{"formula": "neodymium hafnium fluoride (NdHfF7)", "sg": "P21/m, No. 11", "xc": "ML-HSE06", "remark": "4f levels left out", "predicted bandgap energy [eV]": 9.33}
{"formula": "BaMn2O8·H2O", "sg": "P-1", "xc": "ML-HSE06", "predicted bandgap energy [eV]": 3.22}
{"formula": "H31C32N5O5", "sg": "P21/c, No. 14", "xc": "ML-HSE06", "predicted bandgap energy [eV]": 3.02}
{"formula": "barium lanthanum zinc oxide (BaLa2ZnO5)", "sg": "I4/mcm, No. 140", "xc": "ML-HSE06", "predicted bandgap energy [eV]": 4.68}
{"formula": "Ge2PbO6", "sg": "P21/c, No. 14", "xc": "ML-DD-RSH-CAM with spin-orbit coupling", "predicted bandgap energy [eV]": 3.32}
{"formula": "ordered Cs0.5K0.5Se2", "sg": "R-3, No. 148", "xc": "ML-HSE06", "predicted bandgap energy [eV]": 1.98}
{"formula": "strontium gold gallium germanide (Sr2Au3Ga4Ge)", "sg": "P-4m2, No. 115", "xc": "ML-HSE06", "predicted bandgap energy [eV]": 0.00}
{"formula": "BaCu3GaS4", "sg": "P3221", "xc": "ML-HSE06", "predicted bandgap energy [eV]": 2.31}
{"formula": "indium thulium nitride (InTm4N5)", "sg": "Cc, No. 9", "xc": "ML-HSE06", "remark": "4f levels left out", "predicted bandgap energy [eV]": 1.96}
{"formula": "NaLaGeO4", "sg": "Pnma, No. 62", "xc": "ML-HSE06", "predicted bandgap energy [eV]": 5.46}
{"formula": "strontium silver rhenium oxide (Sr2AgReO6)", "sg": "Pmn21, No. 31", "xc": "ML-HSE06", "predicted bandgap energy [eV]": 2.48}
{"formula": "ScBiS3", "sg": "Pnma", "xc": "ML-PBE0", "predicted bandgap energy [eV]": 2.85}